compound & functional & remark & formation energy [eV per atom] \\
\hline
amorphous B2O3–SiO2–P2O5 (34 mol% B2O3, 61.1 mol% SiO2, 4.9 mol% P2O5) & ML-r²SCAN+rVV10 & a learned potential made the glass & -2.71 \\